Estimates, from a fitted model

For each compound: ML-estimated volume per atom V₀ [Å³]; ML-estimated heat of formation [eV/atom]; ML-estimated bulk modulus B [GPa]
AgI₃Na₁₀O₄: 21.7 -1.43 29
Pnma Nd2MgTiO6: 11.96 -3.56 150
CuF: 13.38 -1.20 62
Mo₃NiO₄: 11.30 -1.50 190
Ba₉N₁₂V₂: 20.1 -0.98 64
P31c NaTlTeH6O6: 11.73 -1.09 24
Br₂Cl₂O₆Sn: 20.0 -0.41 14
H₂I₄InN₂S₄Ti₆: 20.4 -1.21 37
CoO₁₂P₃SnSr: 12.69 -2.45 80
Co2Au2: 14.13 0.10 170
TaPt5: 15.28 -0.49 270
BaO₅Pr₂Zn: 14.93 -3.14 120
As₃CsHMnSe₁₀: 27.3 -0.31 18
K₃CeI₀.₁₂F₅.₈₈: 19.46 -3.53 36
CdGa₄OP₃: 19.27 -0.73 90
Cl₂CuMn₂O₂: 15.71 -1.56 48